Machine-learning estimates for known or invented materials (not calculations)

compound	symmetry	functional	absorption cross section per unit volume of a small sphere in water from 700 to 1350 nm [μm²/μm³]
copper bismuth sulfide CuBi2S4	Fd-3m	ML-r2SCAN+rVV10	5.0
intermetallic Sc2AgZn	P4mm	ML-r2SCAN	6.5